Surrogate-model predictions

1. Fm-3m CsF(100) on P-31m BaSb2O6(11-20): surrogate r2SCAN+rVV10 work per unit area to separate the interface into two free surfaces 0.43 J/m^2
2. CoSi2(110)/Y3TaO7(100): surrogate r2SCAN+rVV10 (remark: this method failed a lab check: work of separation) work per unit area to separate the interface into two free surfaces 1.21 J/m^2
3. Ca4P2O(101)/PbI2(0001): surrogate r2SCAN+rVV10 work per unit area to separate the interface into two free surfaces 0.41 J/m^2
4. CaO(100)/BaS3(100): surrogate r2SCAN+rVV10 work per unit area to separate the interface into two free surfaces 0.42 J/m^2
5. MgB2(10-11)/RbH(100): surrogate r2SCAN+rVV10 (remark: this method failed a lab check: work of separation) work per unit area to separate the interface into two free surfaces 0.46 J/m^2
6. P4/nmm PaAs2(001) on Pnma BaCu2S2(100): surrogate r2SCAN+rVV10 (remark: this method failed a lab check: work of separation) work per unit area to separate the interface into two free surfaces 1.55 J/m^2
7. P4/mmm FeNi(001) on Fm-3m Pb(111): surrogate r2SCAN+rVV10 work per unit area to separate the interface into two free surfaces 2.3 J/m^2
8. PtSi(011)/Ag2ZnSnS4(103): surrogate r2SCAN+rVV10 (remark: this method failed a lab check: work of separation) work per unit area to separate the interface into two free surfaces 1.4 J/m^2
9. Co2MnGa(100)/HoRh(111): surrogate r2SCAN+rVV10 work per unit area to separate the interface into two free surfaces 3.9 J/m^2
10. cubic HfO2(111)/BaCO3(001): surrogate r2SCAN+rVV10 work per unit area to separate the interface into two free surfaces 0.39 J/m^2
11. I4/mcm CuAl2(110) on I-42d MgGeAs2(110): surrogate r2SCAN+rVV10 (remark: this method failed a lab check: work of separation) work per unit area to separate the interface into two free surfaces 1.2 J/m^2
12. Im-3m Ta(100) on Pm-3m VRh3(100): surrogate r2SCAN+rVV10 work per unit area to separate the interface into two free surfaces 5.01 J/m^2